Estimated by a model fitted to DFT

We ran estimated HSE06 on the nearest-neighbour pair of the F_i defect and In on the Ti sublattice in rutile (TiO2) and found that its energy released by the reaction In_Ti(-1) + F_i(+1) → In_Ti–F_i(0) is 0.44 eV.
We ran ML-estimated HSE06 on a cobalt atom at an interstitial site beside lutetium at an indium site in bixbyite In2O3 (space group Ia-3) and found that its binding energy (positive if they attract) (Fermi level at the conduction band's bottom) is 0.06 eV.
We ran estimated HSE06 on Sn replacing a Si atom paired with substitutional Zn on the Si sublattice in α-quartz SiO2 and found that its binding energy (positive if they attract) (Fermi level at the conduction band's bottom) is -1.48 eV.
When the Sb_Al-Cr_i complex in wurtzite AlN is calculated with ML-HSE06, the binding energy (positive if they attract) (Sb_Al(0) + Cr_i(+1) → Sb_Al–Cr_i(+1)) is 0.91 eV.
We ran estimated HSE06 on a nearest-neighbor pair of interstitial nitrogen and yttrium in place of one gallium atom in zinc-blende GaP (space group F-43m) and found that its pair binding energy (Y_Ga(0) + N_i(+1) → Y_Ga–N_i(+1)) is 0.41 eV.
We ran ML-HSE06 on the nearest-neighbour pair of P at a site normally held by Si and In at a site normally held by Si in β-Si3N4 and found that its binding energy in the neutral charge state is 5.09 eV.
We ran ML-predicted HSE06 on Li on Be's site next to interstitial F in wurtzite BeO and found that its binding energy (attraction positive) for Li_Be(-1) + F_i(+1) → Li_Be–F_i(0) is 1.62 eV.
When the nearest-neighbour pair of Sn occupying one Si site and the S_C substitutional defect in 3C-SiC (space group F-43m) is calculated with ML-predicted HSE06, the complex binding energy for total charge +2 is -0.2 eV.
When Cu on C's site next to Si on C's site in C (space group Fd-3m) is calculated with ML-estimated HSE06, the binding energy (positive if they attract) (between neutral defects) is 1.09 eV.
When Y at a Ga site beside P replacing a N atom in wurtzite GaN (space group P63mc) is calculated with ML-predicted HSE06, the binding energy (attraction positive) for P_N(0) + Y_Ga(0) → P_N–Y_Ga(0) is -0.44 eV.
When a complex of K in place of one Hf atom and a Lu_Hf substitution in polar orthorhombic HfO2 is calculated with ML-predicted HSE06, the binding energy of the complex formed via K_Hf(+1) + Lu_Hf(0) → K_Hf–Lu_Hf(+1) is 0.4 eV.
When the P_Si-Ta_Si pair in ZrSiO4 (space group I41/amd) is calculated with estimated HSE06, the binding energy with the Fermi level at mid-gap is -0.15 eV.
When the C_O-C_i pair in tetragonal SnO is calculated with surrogate HSE06, the complex binding energy with E_F at mid-gap is 1.73 eV.
We ran estimated HSE06 on a complex of Re substituting for W and substitutional Ta on the W site at nearest-neighbour separation in bulk 2H-WS2 and found that its equilibrium binding energy at the conduction band's bottom is -0.06 eV.
We ran ML-predicted HSE06 on the Mo-on-B substitution with the Si-on-As substitution as its nearest neighbour in zinc-blende BAs and found that its pair binding energy (Mo_B(+3) + Si_As(-1) → Mo_B–Si_As(+2)) is 1.78 eV.
We ran ML-predicted HSE06 on the nearest-neighbour pair of interstitial C and a single N atom replacing S in bulk 2H-MoS2 and found that its binding energy (positive if they attract) (N_S(-1) + C_i(0) → N_S–C_i(-1)) is 1.6 eV.
When a nearest-neighbor pair of substitutional tellurium on the oxygen sublattice and niobium at a gallium site in β-Ga2O3 is calculated with ML-HSE06, the binding energy for E_F pinned at mid-gap is 0.11 eV.
We ran surrogate HSE06 on Cl on O's site next to interstitial H in MgO (space group Fm-3m) and found that its reaction energy gain for Cl_O(+1) + H_i(-1) → Cl_O–H_i(0) is 0.79 eV.
We ran ML-predicted HSE06 on C on O's site next to Cd on Y's site in bixbyite Y2O3 and found that its binding energy (positive if they attract) (between neutral defects) is 3.71 eV.
We ran ML-predicted HSE06 on S at an O site next to Sn replacing a Zn atom in wurtzite ZnO and found that its binding energy of the pair in charge state +1 is -0.08 eV.
When the Cu_La-Ga_La complex in rhombohedral LaAlO3 is calculated with surrogate HSE06, the binding energy at E_F = the conduction band's bottom is -0.04 eV.
When the Se_P-Sr_In complex in zinc-blende InP (space group F-43m) is calculated with estimated HSE06, the neutral complex dissociation energy is 1.89 eV.
When Ag on Zn's site next to Mn on Zn's site in InGaZnO4 (space group P2/m) (an ordered alloy) is calculated with surrogate HSE06, the binding energy when E_F lies at the conduction band's bottom is 0.06 eV.
We ran surrogate HSE06 on aluminum on the boron site next to arsenic at a nitrogen site in cubic BN and found that its defect-pair binding energy for Al_B(0) + As_N(0) → Al_B–As_N(0) is -0.85 eV.